# Approximate values from a learned model for real and hypothetical materials (not first-principles results)

Calculations on C12H7LaN2S7 [Cc] with ML-r2SCAN+rVV10 yield an electron density of states mass of 6.6 m_e.
Calculations on trigonal WMnSrO6 [P312] with ML-r2SCAN+U yield an electron density of states mass of 6.1 m_e.
Calculations on orthorhombic AgK7H3Br9 [I222] with ML-r2SCAN+rVV10 yield an electron density of states mass of 0.56 m_e.
With ML-r²SCAN, we obtain for cubic Al5Sc3Se12 [Ia-3d] an electron density of states mass of 1.82 m_e.
With ML-r2SCAN+rVV10, we obtain for monoclinic NiPF5 [C2/c] an electron density of states mass of 11.9 m_e.
Calculations on triclinic YCu2SiTe3S [P-1] with ML-r²SCAN yield an electron density of states mass of 0.83 m_e.
Calculations on trigonal Ni2Na14O9 [P-3] with ML-r2SCAN+U yield an electron density of states mass of 0.96 m_e.
With ML-r2SCAN+U, we obtain for monoclinic Mo2V3YBaO14 [Cm] an electron density of states mass of 6.5 m_e.
With ML-r²SCAN, we obtain for ZrNi2PbCl6F6 [P-3] an electron density of states mass of 0.92 m_e.
Calculations on triclinic P3H6Li2N10O4 [P-1] with ML-r2SCAN+rVV10 yield an electron density of states mass of 8.8 m_e.
With ML-r2SCAN+U, we obtain for BaSrCo2O6 [P2/m] an electron density of states mass of 10.4 m_e.
Calculations on triclinic AlYSr2Te5 [P-1] with ML-r2SCAN+rVV10 yield an electron density of states mass of 0.60 m_e.
Calculations on rhombohedral Fe2NaKRb4F12 [R-3m] with ML-r2SCAN+U yield an electron density of states mass of 33 m_e.
With ML-r2SCAN+U, we obtain for monoclinic NbLaSr2O6 [C2/m] an electron density of states mass of 1.41 m_e.
Calculations on triclinic C12H16Cl4N2O6Pt [P-1] with ML-r2SCAN+rVV10 yield an electron density of states mass of 5.1 m_e.
With ML-r2SCAN+rVV10, we obtain for monoclinic Ba2N2Se [C2/c] an electron density of states mass of 1.76 m_e.